Estimates for ideal, clean interfaces

Formula; Theory; Remark; Work of separation [J m-2]
film of hexagonal Tc(0001) on rhombohedral MoS2(0001); estimated r2SCAN+rVV10; this method failed a lab check: work of separation; 1.61
P-6m2 TaN(11-20) on P-3m1 BaMg2As2(0001); estimated r2SCAN+rVV10; this method failed a lab check: work of separation; 2.01
film of trigonal MgBe2N2(0001) on cubic BN(111)A; estimated r2SCAN+rVV10; -; 1.83
film of hexagonal Si3N4(10-10) on α-BiNbO4(010); estimated r2SCAN+rVV10; -; 2.18
film of CsCl-type SmRh(110) on cubic LaMg2(110); estimated r2SCAN+rVV10; -; 2.3
film of orthorhombic KNbO3(100) on defect chalcopyrite ZnAl2Se4(001); estimated r2SCAN+rVV10; -; 0.75
Ni2B(101) (CuAl2 structure) with a Sr(111) overlayer; estimated r2SCAN+rVV10; this method has passed no lab check, and failed one on pairs that react; 2.66
I4mm Pb2ZrTiO6(100) [perovskite (110)] on F-43m GaAs(100); estimated r2SCAN+rVV10; -; 1.51
film of hexagonal Nb3S4(10-10) on tetragonal ZnF2(110); estimated r2SCAN+rVV10; this method failed a lab check: work of separation; 1.18
film of tetragonal Ta2B(001) on body-centered tetragonal In(101); estimated r2SCAN+rVV10; -; 2.62
film of cubic ScPt3(110) on tetragonal TiAl3(001); estimated r2SCAN+rVV10; -; 5.06
film of NaCl-type HoN(100) on cubic Si(111); estimated r2SCAN+rVV10; -; 1.94
NiAl(110) on Sr-ended SrHfO3(101) (orthorhombic perovskite structure); estimated r2SCAN+rVV10; this method failed a lab check: a work of adhesion's change between two substrates; 1.31
Fm-3m AgCl(100) on F-43m GaP(100); estimated r2SCAN+rVV10; -; 1.02
film of tetragonal Ir3Si(101) on cubic LuPd(110); estimated r2SCAN+rVV10; -; 4.09
film of orthorhombic CaAg(001) on D022 NbGa3(112); estimated r2SCAN+rVV10; -; 1.9
Pm-3m LaZn(110) on P-62m TaN(10-11); estimated r2SCAN+rVV10; -; 2.79
film of rhombohedral Ti5Al2C3(0001) on tetragonal Pt3Ge(211); estimated r2SCAN+rVV10; -; 5.08
P63/mmc PdTe(10-10) on C2/m Ga2O3(100); estimated r2SCAN+rVV10; this method failed a lab check: work of separation; 0.33
WSi-terminated W5Si3(110) (W5Si3 structure) with an Al(111) overlayer; estimated r2SCAN+rVV10; this method has passed no lab check, and failed one on pairs that react; 3.6
film of body-centered tetragonal In(101) on orthorhombic LaYO3(001); estimated r2SCAN+rVV10; this method failed a lab check: work of separation; 0.91
film of hexagonal WC(11-20) on tetragonal Ni3P(101); estimated r2SCAN+rVV10; -; 4.35
Pm-3m PrMg(100) on Fm-3m La(100); estimated r2SCAN+rVV10; -; 1.56
film of tetragonal Zr2Si(001) on hexagonal WS2(0001); estimated r2SCAN+rVV10; this method failed a lab check: work of separation; 1.74
film of rhombohedral Ca2PI(10-14) on chalcopyrite ZnSnSb2(110); estimated r2SCAN+rVV10; -; 0.61
film of L12 NbIr3(100) on cubic AlAs(110); estimated r2SCAN+rVV10; this method failed a lab check: work of separation; 3.43
film of α-Mg3Sb2(10-11) on orthorhombic PbO(100); estimated r2SCAN+rVV10; -; 0.35
film of hexagonal WC(10-11) on orthorhombic BaZnF4(110); estimated r2SCAN+rVV10; this method failed a lab check: work of separation; 1.78
Fm-3m PtIn2(110) on I4/mcm Hf2Si(001); estimated r2SCAN+rVV10; -; 3.11
film of tetragonal Na3PaF8(110) on cubic CaF2(110); estimated r2SCAN+rVV10; -; 0.56
film of tetragonal FePt(101) on β-Ta2N(11-2-1); estimated r2SCAN+rVV10; -; 4.07
film of hexagonal MoN(11-20) on B2 PrMg(110); estimated r2SCAN+rVV10; -; 3.02